* Zn2Pt3O8 (#12), temperature: 300 K: ML-r2SCAN tunnelling percent of conductivity 0.8
* CrI2·2H2O (#12), temperature: 300 K: ML-r2SCAN+U+rVV10 tunnelling percent of conductivity 13.4
* Na2Zn2Si4O11 (#2), temperature: 300 K: ML-r2SCAN tunnelling percent of conductivity 30.6
* Ce3SnCrS7 (#1), temperature: 300 K: ML-r2SCAN tunnelling percent of conductivity 14.1
* Ca2AlV7Co3O23 (Amm2), at 300 K: ML-r2SCAN+U tunnelling percent of conductivity 23.5
* CsLu4Tl3Te8 (R-3m), at 300 K: ML-r2SCAN+rVV10 tunnelling percent of conductivity 14.8
* SrSn(AcO3)2 (#148), temperature: 300 K: ML-r2SCAN tunnelling percent of conductivity 28.4
* RaNdYZnO5 (#63), temperature: 300 K: ML-r2SCAN tunnelling percent of conductivity 12.8
* Cu3TaTe2Ca2 (Cmm2), at 300 K: ML-r2SCAN tunnelling percent of conductivity 8.6
* CaLaCuSe3 (#62), temperature: 300 K: ML-r2SCAN+rVV10 tunnelling percent of conductivity 12.1
* CsFeP2S7 (#5), temperature: 300 K: ML-r2SCAN+rVV10 tunnelling percent of conductivity 19.6
* PFeGe2O6 (#15), temperature: 300 K: ML-r2SCAN+U tunnelling percent of conductivity 10.4
* AlWO3 (#148), temperature: 300 K: ML-r2SCAN+U tunnelling percent of conductivity 1.6
* Zn3H18C33N10 (#122), temperature: 300 K: ML-r2SCAN tunnelling percent of conductivity 22.6
* GaBiS3 (#160), temperature: 300 K: ML-r2SCAN+rVV10 tunnelling percent of conductivity 10.2
* Sr9Sc2Bi3RhO18 (#1), temperature: 300 K: ML-r2SCAN+U tunnelling percent of conductivity 25.1